Machine-learning estimates, not calculations

crystal; method; remark; W_sep [J m-2]
Ta3AlC2(0001) (P63/mmc)/ZrO2(101) (P42/nmc) interface; ML-predicted r2SCAN+rVV10; this method failed a lab check: work of separation; 2.15
ZrRu(110) (Pm-3m)/ScPtSb(110) (F-43m) interface; ML-predicted r2SCAN+rVV10; this method failed a lab check: work of separation; 3.38
R-3m NaHF2(01-12) on Pm-3m CsPbF3(110); ML-predicted r2SCAN+rVV10; -; 0.4
CoPt(001) (P4/mmm)/LaAlO3(110) (Pm-3m) interface; ML-predicted r2SCAN+rVV10; this method failed a lab check: work of separation; 1.74
YCu5(10-10) (P6/mmm)/NbB2(10-11) (P6/mmm) interface; ML-predicted r2SCAN+rVV10; -; 2.82
Ir(111) (Fm-3m)/BaCl2(100) (Pnma) interface; ML-predicted r2SCAN+rVV10; this method failed a lab check: work of separation; 0.74
Ta5Ge3(101) (I4/mcm)/Zr3Al3C5(0001) (P63/mmc) interface; ML-predicted r2SCAN+rVV10; -; 2.77
C(0001) (P63/mmc)/PtGe(101) (Pnma) interface; ML-predicted r2SCAN+rVV10; -; 0.38
WSi2(101) (I4/mmm)/TbAs(100) (Fm-3m) interface; ML-predicted r2SCAN+rVV10; -; 1.73
BaMoO3(110) (Pm-3m)/MgCu2(110) (Fd-3m) interface; ML-predicted r2SCAN+rVV10; -; 1.44
P63/mmc NbSe2(0001) on Fm-3m Ag(110); ML-predicted r2SCAN+rVV10; -; 1.24
Cu(111) on HfC(110) (rock salt structure); ML-predicted r2SCAN+rVV10; this method has passed no lab check, and failed one on pairs that react; 3.62
NiAl(110) (Pm-3m)/V3Sb(100) (Pm-3n) interface; ML-predicted r2SCAN+rVV10; -; 3.2
La2O3(0001) (P-3m1)/SiO2(10-11) (P3221) interface; ML-predicted r2SCAN+rVV10; -; 2.85
Mg2Sn(110) (Fm-3m)/BAs(110) (F-43m) interface; ML-predicted r2SCAN+rVV10; -; 1.19
Pd2Ge(10-10) (P-62m)/ZrGe2(010) (Cmcm) interface; ML-predicted r2SCAN+rVV10; -; 2.86